{"compound": "YBS3", "space_group": "#33", "method": "ML-r²SCAN", "static relative permittivity": 12.4}
{"compound": "Zr2CrAsN2O4", "space_group": "#9", "method": "ML-GGA-PBEsol", "predicted bandgap [eV]": 0.08}
{"compound": "IrMn", "space_group": "Pmma", "method": "ML-r²SCAN", "compression modulus [GPa]": 213}
{"compound": "NaMgMoF6", "space_group": "#163", "method": "ML-r²SCAN+U+rVV10", "hole effective mass [mₑ]": 25.2}